Estimates only: a machine-learned model predicted what each named method would give, and no value below is a calculation or measurement. Some random noise has been added.

The ML-predicted HSE06 result for the binding energy Eb (positive if bound) for neutral pair from neutral constituents of the complex formed by substitutional Zr on the W site and substitutional O on the S site in 2H-tungsten disulfide (P63/mmc) is about 1.0 eV.
For interstitial H next to interstitial W in Cu2O (Pn-3m), we find the ML-predicted HSE06 binding energy (positive if they attract) (between neutral defects) to be about 2.05 eV.
For a system consisting of the Bi–Ag complex (BiO–AgLa) in rhombohedral LaAlO3 (R-3c), the ML-predicted HSE06 association energy for neutral defects (positive means attraction) is 4.51 eV.
In the ML-predicted HSE06 description of a pair made of the oxygen self-interstitial and fluorine at the oxygen position in ferroelectric orthorhombic hafnium(IV) oxide, the E_bind for neutral pair from neutral constituents (energy released on pairing) is 3.7 eV.
When Ge on In's site next to interstitial vanadium in bixbyite In2O3 (Ia-3) is treated with ML-predicted HSE06, the Eb (neutral pair from neutral constituents, isolated defects minus complex) is 0.5 eV.
